Estimated by a model fitted to DFT

[ML-predicted r2SCAN+rVV10] palladium(100)/Ir3Si(101): interfacial work of separation = 4.24 J/m²
[ML-predicted r2SCAN+rVV10] titanium aluminide (101)/Ti6O(10-10): interfacial work of separation = 3.5 J/m²
[ML-predicted r2SCAN+rVV10] Nb5Se4(110)/calcium chloride (010) (remark: this method failed a lab check: work of separation): interfacial work of separation = 0.36 J/m²
[ML-predicted r2SCAN+rVV10] bismuth oxide (−101)–copper(111) interface (remark: this method failed a lab check: a work of adhesion's change between two substrates): interfacial work of separation = 0.87 J/m²
[ML-predicted r2SCAN+rVV10] I4/mcm Hf2Si(101) on I41/amd Sn(110): interfacial work of separation = 2.62 J/m²
[ML-predicted r2SCAN+rVV10] Ti4O5(100)/platinum(110): interfacial work of separation = 4.34 J/m²
[ML-predicted r2SCAN+rVV10] Mo3B2(100)/NdZn(111): interfacial work of separation = 3.56 J/m²
[ML-predicted r2SCAN+rVV10] niobium phosphide (001)/Co2FeAl(111): interfacial work of separation = 4.82 J/m²
[ML-predicted r2SCAN+rVV10] Pna21 BiInO3(100) on P-4m2 AlInAs2(100) [zincblende (110)]: interfacial work of separation = 1.98 J/m²
[ML-predicted r2SCAN+rVV10] potassium oxide (110)/AlInP2(112) [zincblende (110)]: interfacial work of separation = 1.31 J/m²
[ML-predicted r2SCAN+rVV10] P63/mmc Ti(10-11) on I4/mcm Ni2B(101): interfacial work of separation = 4.92 J/m²
[ML-predicted r2SCAN+rVV10] scandium monoselenide (100)/bcc tungsten(100): interfacial work of separation = 2.55 J/m²
[ML-predicted r2SCAN+rVV10] cadmium telluride (100)/Na3OCl(100): interfacial work of separation = 0.9 J/m²
[ML-predicted r2SCAN+rVV10] Ni3Sn4(100)/erbium oxyselenide (0001) (remark: this method failed a lab check: work of separation): interfacial work of separation = 1.22 J/m²
[ML-predicted r2SCAN+rVV10] P21/c LaTaO4(011) on P63mc ZnO(11-20): interfacial work of separation = 0.87 J/m²
[ML-predicted r2SCAN+rVV10] Si-ended pentamolybdenum trisilicide (110)–vanadium(110) interface (remark: this method has passed no lab check, and failed one on pairs that react): interfacial work of separation = 4.87 J/m²
[ML-predicted r2SCAN+rVV10] δ-NbN(100)/AuZn(110): interfacial work of separation = 1.67 J/m²
[ML-predicted r2SCAN+rVV10] Zr3AlN(001)/hexagonal lanthanum(0001): interfacial work of separation = 2.28 J/m²
[ML-predicted r2SCAN+rVV10] lithium(110)/molybdenum diboride (01-12): interfacial work of separation = 2.88 J/m²
[ML-predicted r2SCAN+rVV10] palladium monotelluride (10-10)/Nb5Ge3(110): interfacial work of separation = 2.78 J/m²
[ML-predicted r2SCAN+rVV10] nickel monoaluminide (110)/cadmium metaarsenate (10-10) (remark: this method failed a lab check: work of separation): interfacial work of separation = 2.99 J/m²
[ML-predicted r2SCAN+rVV10] copper(110)/Ta5B6(111): interfacial work of separation = 3.87 J/m²
[ML-predicted r2SCAN+rVV10] aluminum(111)/calcium bromide (110) (remark: this method failed a lab check: work of separation): interfacial work of separation = 0.21 J/m²
[ML-predicted r2SCAN+rVV10] P4/mmm SrNb4O6(001) on C2/c Ba2ZnO3(001) (remark: this method failed a lab check: work of separation): interfacial work of separation = 1.28 J/m²
[ML-predicted r2SCAN+rVV10] In(101) on Sc-ended ScB2(11−21) (aluminium diboride structure) (remark: this method has passed no lab check, and failed one on pairs that react): interfacial work of separation = 1.8 J/m²
[ML-predicted r2SCAN+rVV10] ceria(111)–hafnium(0001) interface (remark: this method failed a lab check: a work of adhesion's change between two substrates): interfacial work of separation = 3.42 J/m²
[ML-predicted r2SCAN+rVV10] Fm-3m Al(100) on Fd-3m Si(110) (remark: this method failed a lab check: work of separation): interfacial work of separation = 2.09 J/m²
[ML-predicted r2SCAN+rVV10] P-4m2 Si3Ge(112) [diamond structure (110)] on R-3 ZnSnF6(01-12): interfacial work of separation = 0.93 J/m²
[ML-predicted r2SCAN+rVV10] Hf5Te4(110)/titanium monoselenide (10-10): interfacial work of separation = 0.62 J/m²
[ML-predicted r2SCAN+rVV10] tungsten carbide-structured tantalum nitride (10−10)–Al3Sc(111) interface (remark: this method has passed no lab check, and failed one on pairs that react): interfacial work of separation = 2.08 J/m²
[ML-predicted r2SCAN+rVV10] SrSn2As2(0001)/chromium(110): interfacial work of separation = 1.51 J/m²
[ML-predicted r2SCAN+rVV10] Ir3Ge7(110)/SnF3(110) (remark: this method failed a lab check: work of separation): interfacial work of separation = 1.08 J/m²